Approximate values from a learned model (not first-principles results):

When the (010) face of ordered Ga0.5Al0.5As (Pca21) (from the bulk band edges) is calculated with ML-HSE06, the IP is 5.51 eV.
When BaAu2Ge5 (R3m) is calculated with ML-r2SCAN, the electron-phonon resistivity at 300 K is 46.2 μΩ·cm.
When the (111) surface of Ti2VGe2 (P4/mbm) is calculated with ML-r2SCAN, the work function Φ is 4.37 eV.
We ran ML-r2SCAN+rVV10 on Cs2RbInZnAs (Ima2) and found that its shear elastic modulus is 5.6 GPa.